Estimated by a model fitted to DFT

According to ML-estimated r²SCAN+rVV10, the nickel disilicide (110)/platinum digermanide (010) interface has an ideal work of separation of 1.89 J/m².
According to ML-estimated r²SCAN+rVV10, the TiRu(100)/magnesium selenide (100) interface (remark: this method failed a lab check: work of separation) has an ideal work of separation of 1.84 J/m².
According to ML-estimated r²SCAN+rVV10, the Mo₃B₂(110)/cuprous oxide (110) interface (remark: this method failed a lab check: work of separation) has an ideal work of separation of 3.02 J/m².
According to ML-estimated r²SCAN+rVV10, the potassium tetrafluoroaluminate (001)/magnesium sulfide (100) interface has an ideal work of separation of 0.19 J/m².